Estimates, from a fitted model

# ML-estimated zero-frequency dielectric constant; ML-estimated fundamental band gap [eV]; ML-estimated Youngs modulus [gigapascals]; ML-estimated Debye temperature Θ_D [K]; ML-estimated formation enthalpy [eV/atom]
KNa3As3F19: 4.3 6.57 20 226 -2.6
Ba0.99Fe0.01O: 48 3.80 90 280 -2.8
ScPO4·H2O: 7.9 6.61 110 553 -2.5
SiAg2SnO5: 10 2.86 100 332 -1.7
cubic Ba2AlCoO5 (space group Pm-3m, No. 221): 12 1.92 120 378 -2.7
SrSbO2N: 14 2.54 90 311 -1.7
In2NiO4: 11 2.60 160 409 -1.7
BaBrS4: 9 2.75 27 191 -1.1